Neural-network predictions for known or invented materials:

[ML-r2SCAN] SrAc₂H₈ (Immm, No. 71): hole mass = 0.62 m_e
[ML-r2SCAN] SrMgTe₂O₈ (P3̄, No. 147): hole mass = 3.4 m_e
[ML-r²SCAN+rVV10] C₄H₁₀N₈O₆Ca (P1̄, No. 2): hole mass = 11.6 m_e
[ML-r2SCAN] Sr₅Cu₂Ni₂O₈ (P1, No. 1): hole mass = 8.5 m_e
[ML-r2SCAN] NaSc(BH4)4 (Cmcm): hole mass = 2.97 m_e
[ML-r2SCAN] CsBe₂H₅ (P4₁32, No. 213): hole mass = 3.5 m_e
[ML-r2SCAN] SrLaO₂I (Cmcm, No. 63): hole mass = 2.18 m_e
[ML-r²SCAN+U] BeAl2VO6 (Pnma): hole mass = 9.7 m_e
[ML-r²SCAN+rVV10] C₂₆H₁₂N₄S₂ (P1̄, No. 2): hole mass = 3.7 m_e
[ML-r²SCAN+U] Zn2MnF6 (C2/c): hole mass = 12.4 m_e
[ML-r²SCAN+rVV10] CaSb2F8 (C2/m): hole mass = 2.83 m_e
[ML-r2SCAN] AgLiOsCl₆ (P1, No. 1): hole mass = 3.6 m_e
[ML-r²SCAN+rVV10] Cs₂KRbSn₂Se₆ (P1̄, No. 2): hole mass = 3.9 m_e
[ML-r2SCAN] SrPb2In2O8 (P21/m): hole mass = 4.2 m_e
[ML-r2SCAN] NaAlSeS (Cc, No. 9): hole mass = 1.52 m_e
[ML-r²SCAN+rVV10] Cd₂SeBrCl (C2/m, No. 12): hole mass = 1.12 m_e